ML estimates for materials that may not exist (not calculations)

ML-HSE06 gives Cr(SeH)Se (space group Pnma) an estimated E_gap of 1.5 eV.
ML-HSE06 gives CsZn₂SnP₃ (space group Ama2) an estimated E_gap of 0.7 eV.
ML-DD-r²SCANH gives Sc₃In₅O₁₂ (space group Ia-3d) an estimated E_gap of 4.3 eV.
ML-HSE06 predicts that K₃GdF₆ (space group Fm-3m) has an estimated E_gap of 7.8 eV.
ML-HSE06 gives YCuSeS (space group R3m) an estimated E_gap of 2.2 eV.
ML-HSE06 predicts that MgNi₆SnN₂ (space group Fm-3m) has an estimated E_gap of 0.0 eV.
ML-HSE06 gives Cu2MoO4F2 (space group Pbcn) an estimated E_gap of 3.8 eV.
ML-HSE06 predicts that Na2PSe2S (space group C2/m) has an estimated E_gap of 3.0 eV.